# Predictions of a model fitted to DFT

Bi4PoTe4Se (P2/m), at 300 K by ML-r²SCAN => constant-volume volumetric heat capacity ρc_v 1.16 MJ/(m³ K)
KLiCeO3 (P21/m) by ML-r²SCAN shifted to the HSE06 gap => direct contribution to the absorption coefficient at 589 nm 0.0 per μm
C16H14IN3O2 (P21/m) by ML-r²SCAN+rVV10 => theoretical density 1.85 g/cm^3
BaMg7Cu2P4O21 (P21) by ML-r²SCAN => maximum polar-mode LO frequency ω_LO 1155 cm-1
SnLa2O3F2 (P31m) by ML-r²SCAN => longitudinal speed of sound 4.60 km/s
EuHgInTe4 (Ama2) by ML-r²SCAN+rVV10 => C12 19 GPa
Ca3NpSc3N7 (Cm) by ML-r²SCAN => effective longitudinal optical phonon frequency 67.5 meV
Li5(BF4)F4 (I-4) by ML-r²SCAN => total IR intensity 5080 km/mol
Tc3Ag15Sb6As4 (R3m) by ML-r²SCAN => reflectance at 550 nm 51.8 %
RbNaPuCl6 (P-31c), (10-12) surface by ML-r²SCAN+U => E − E_VBM of occupied surface states 0.310 eV
GaPdAgAl (F-43m) by ML-r²SCAN => DOS at the Fermi level 0.221 per eV per atom
double perovskite Sr2LaBiO6 by ML-r²SCAN+rVV10 => electron density-of-states effective mass 0.79 m0